## Sr2InPd3Ge4 [P-4m2]
ML-r2SCAN results
solar absorptance of an opaque sample: 39 %

## MgRh2Mn [P4/mmm]
ML-r2SCAN results
solar absorptance of an opaque sample: 39 %

## CuCa2LaAu4 [R-3m]
ML-r2SCAN results
solar absorptance of an opaque sample: 37 %

## Mg2Cu4Ir3Pd3 [P63/mmc]
ML-r2SCAN results
solar absorptance of an opaque sample: 33 %

## Ca2Pd5Zr12 [R-3m]
ML-r2SCAN results
solar absorptance of an opaque sample: 40 %

## AsCr5B2 [Immm]
ML-r2SCAN results
solar absorptance of an opaque sample: 44 %

## YScTeSe [R3m]
ML-r2SCAN+rVV10 results
solar absorptance of an opaque sample: 52 %

## CaAgGa2 [Pnma]
ML-r2SCAN results
solar absorptance of an opaque sample: 43 %